Crystal & Space group & System & Functional & Remark & E(0/1+) - E$_{VBM}$ [eV] \\
\hline
Mo$_4$ThRb$_4$O$_{16}$ & C2/c & Ba incorporated on the Rb sublattice (Ba$_{Rb}$) & ML-r2SCAN with HSE06 band edges & further charges may be stable & 4.09 \\
Cd$_3$As$_2$O$_8$ & P2$_1$/c & H interstitial (H$_{i}$) & ML-HSE06 & further charges may be stable & 3.50 \\